AgNi3Zn2 intermetallic (P4/mmm, no. 123) was studied in ML-r²SCAN, where its interband ε2 (1.25 eV) equals 26.
SrPt2Al5 intermetallic (Immm, no. 71) was studied in ML-r²SCAN, where its interband ε2 (1.25 eV) equals 28.
Within ML-r²SCAN, HfZr5Mn4 (P4/mmm) is found to have an interband ε2 (1.25 eV) of 29.
Within ML-r²SCAN, Pd8CuBa2 intermetallic (C2/m, no. 12) is found to have an interband ε2 (1.25 eV) of 28.
the lanthanum nickel molybdenum silicide La2Ni4MoSi3 (P2/m, no. 10) was studied in ML-r²SCAN, where its interband ε2 (1.25 eV) equals 28.
Within ML-r²SCAN, P1 S3 Tm4 (I4/mmm, no. 139) is found to have an interband ε2 (1.25 eV) of 1.5.
Ba3Ga4Sn3Pt4 intermetallic (C2/m, no. 12) was studied in ML-r²SCAN, where its interband ε2 (1.25 eV) equals 27.
As1 O1 Sm1 W1 (R-3m, no. 166) was studied in ML-r²SCAN, where its interband ε2 (1.25 eV) equals 7.
Al4Ni5 intermetallic (I4/mmm, no. 139) was studied in ML-r²SCAN, where its interband ε2 (1.25 eV) equals 16.
the zirconium titanium silicide ZrTi2Si2 (I4/mmm, no. 139) was studied in ML-r²SCAN, where its interband ε2 (1.25 eV) equals 23.
Within ML-r²SCAN, the tantalum rhodium phosphide Ta2RhP6 (C2/m, no. 12) is found to have an interband ε2 (1.25 eV) of 15.
Ta2Hf4Ni (P-1) was studied in ML-r²SCAN, where its interband ε2 (1.25 eV) equals 39.
Tb2SrCo3 intermetallic (P3m1, no. 156) was studied in ML-r²SCAN, where its interband ε2 (1.25 eV) equals 21.
Ti4Zn5 intermetallic (I4/mmm, no. 139) was studied in ML-r²SCAN, where its interband ε2 (1.25 eV) equals 29.
the lanthanum platinum arsenide La2PtAs (Cmcm, no. 63) was studied in ML-r2SCAN+rVV10, where its interband ε2 (1.25 eV) equals 6.
Within ML-r2SCAN+rVV10, YSeS (P4/nmm) is found to have an interband ε2 (1.25 eV) of 0.9.